The numbers that follow are not calculations or measurements: all are machine-learned estimates of what the specified method would give. Some random noise has been added.

Our surrogate HSE06 estimate of the pair binding energy for neutral defects (positive if bound) for interstitial Cr next to interstitial Fe in diamond-cubic Ge (Fd-3m) is 1.9 eV.
For $\mathrm{Sn_{Sc}}$-$\mathrm{Si_{O}}$ in cubic scandium oxide (Ia$\bar{3}$), the binding energy of the complex for neutral pair from neutral constituents (> 0 is attractive) at the surrogate HSE06 level of theory is 3.3 eV.
The defect-pair binding energy (all species neutral, positive for attraction) for one scandium atom adsorbed on the sheet paired with one carbon atom adsorbed on the sheet at nearest-neighbour distance in ML tungsten diselenide, according to surrogate HSE06, is 3.9 eV.
For the relaxed work of separation of gold(001) on germanium dioxide (100) (rutile structure) with aluminum at a dose of 7.9e14 cm^-2 between them (remark: this method failed a lab check: a work of adhesion's change between two substrates), surrogate r²SCAN+rVV10 yields about 2.1 J m⁻².
Surrogate r²SCAN | a layer of tungsten(110) on a substrate of zirconium carbide (110) (rock salt structure) with 4.8 atoms/nm² of fluorine sandwiched between them (remark: not checked against measurements) | relaxed adhesion energy (work per area to split the interface, minimized over which surface keeps the impurity) | 3.4 J m⁻²
For reference, the surrogate r²SCAN interface segregation energy (lowest-energy interface site minus semiconductor bulk site) for an interface between YPb3 and germanium(001) containing substitutional boron on the Ge site (remark: an idealized interface) is -1.1 eV.
In surrogate HSE06, the binding energy E_b (positive = bound) for neutral defects associated with a substitutional Ni impurity at the Ge site adjacent to an interstitial S atom (Ni_Ge–S_i) in zinc-blende Si0.5Ge0.5 (modeled as an ordered alloy) is 1.31 eV.
The predicted work of separation for silver(111) bonded to ditungsten carbide (111) (ζ-Fe2N structure) with fluorine at an areal density of 10.2 nm^-2 in between (remark: this method has passed no lab check, and failed one on pairs that react), using surrogate r²SCAN+rVV10, is 0.74 J m⁻².
For reference, the surrogate r²SCAN segregation energy (final minus initial energy as the dopant leaves the semiconductor interior for the best interface site) for nitrogen on a host lattice site located at the silicon(001)/lead boundary (remark: an idealized interface) is about -1.66 eV.
For the O_{i}-Fe_{i} associate in alpha-aluminum(III) oxide (R-3c, #167), surrogate HSE06 gives the E_b for neutral pair from neutral constituents (positive if bound) as 3.71 eV.
Result for As_Al-W_Al in θ-alumina (C2/m), surrogate HSE06 level, binding energy (positive if they attract) (between neutral defects): 1.6 eV.
[surrogate r²SCAN] The work of separation (relaxed separated slabs minus the joined interface, per unit area, with the impurity on its preferred side) for platinum(001) on potassium chloride (110) (rock salt structure) with nitrogen impurities at 3.6e14 cm⁻² where the two meet (remark: not checked against measurements) is 0.2 J m⁻².
For the binding energy (positive if they attract) (between neutral defects) of H on O's site next to interstitial Na in hexagonal La2O3 (P-3m1), surrogate HSE06 yields 3.0 eV.
Surrogate HSE06 pairing energy (neutral defects, positive means attraction) for a vacancy of O next to Mn on Al's site in rhombohedral LaAlO3 (R-3c): about 0.67 eV.
For the binding energy (neutral defects, positive means attraction) for a Sb–Cr defect pair (Sb_{Si}–Cr_{i}) in elemental silicon-I, the surrogate HSE06 value is about 0.3 eV.
Applied to the vacancy–Co complex (V_Hf–Co_Hf) in monoclinic HfO2, surrogate HSE06 gives the binding energy of the complex for neutral defects (positive means attraction) as about 0.1 eV.
